Surrogate-model predictions

Pm-3m MgAg(111) on Fm-3m LaH2(111) | ML-estimated r2SCAN+rVV10 | work of interfacial separation 1.38 J/m^2